SCr(PO4)2 (P21/m) by ML-r2SCAN+U => vib. free energy (100 K) 97.8 meV/atom
cubic Sr2AgAl (Fm-3m) by ML-r²SCAN => interband contribution to ε2 at 5 eV 3.30
orthorhombic Ni3SbSe4 (Pmn21) by ML-r²SCAN => hydrostatic piezoelectric strain coefficient (magnitude) 1.72 pC/N
Rb3Ca2NpS6 (C2/m) by ML-r2SCAN+rVV10 shifted to the HSE06 gap => optical birefringence at 589 nm 0.168
Si2BP (I-42d) by ML-r²SCAN => vib. free energy (298 K) 63 meV/atom
CuVAsO6 (P-1) by ML-r2SCAN+U and HSE06 => electronic polarizability volume 12.2 Å³ per formula unit
triclinic B15H8BrNS2 (P-1) by ML-r2SCAN+rVV10 => ΔE to next CB 0.18 eV
orthorhombic RuSnTe (Pmn21) by ML-r²SCAN => ρλ figure of merit along the worst transport axis 77 ×10⁻¹⁶ Ω m²
rhombohedral Sr8PtCu4 (R-3m) by ML-r²SCAN => C44 11.4 GPa
Mo(110) on Mo5Si3(101) (W5Si3 structure) by ML-r2SCAN+rVV10 => equilibrium interface separation deq 1.91 Å
tetragonal NiMg15O16 (I4/mmm) by ML-r2SCAN+U => energy of the lowest non-ferromagnetic order relative to the ferromagnetic state -22 meV per magnetic atom
tetragonal C3Mn2Rh (P-42m) by ML-r²SCAN => maximum on-site magnetic moment 2.46 μB
cubic Ca4Ga6O12S (I-43m) by ML-r²SCAN => non-SOC r2SCAN band gap 3.43 eV
monoclinic LiSrBO3 (Pm) by ML-r²SCAN => highest zone-centre LO frequency 1360 1/cm
CsK7Sc8Hg8Cl48 (P-1) by ML-r2SCAN shifted to the HSE06 gap + spin-orbit coupling => long-wavelength limit of the optical refractive index n∞ 1.80
triclinic S12H12Sb2Ir2 (P-1) by ML-r2SCAN+rVV10 => SOC-corrected cohesive energy 3.33 eV per atom
hexagonal La3AlCaS7 (P63) by ML-r2SCAN and HSE06 => highest longitudinal piezoelectric charge constant d 42.4 pC/N
interface of HgxZn1−xTe (x = 0.5625) with HgxCd1−xTe (x = 0.4375), (001) orientation, at the in-plane lattice constant of CdTe by ML-HSE06 + spin-orbit coupling => predicted bandgap of the first layer 0.372 eV
tetragonal Na2HgGeS4 (I-4) by ML-r2SCAN+rVV10 => c-axis hole mass mh,c 0.96 m0
monoclinic La12Nd3Y8Sc2Ge5 (P21/m) by ML-r²SCAN (remark: 4f moments left out) => magnetic moment 0.002 μ_B/atom
orthorhombic Sc6Au5Cd (C222) by ML-r²SCAN => hyperbolic bandwidth 0.000 eV
Hf2MnFeSi2 (Pmc21) by ML-r²SCAN => energy of the lowest non-ferromagnetic order relative to the ferromagnetic state -15 meV per magnetic atom
monoclinic Y2(SeO4)3 (C2/c) by ML-r²SCAN => C11 107 GPa
VTa6S8 (P1) by ML-r²SCAN => volume 17.6 Å3/atom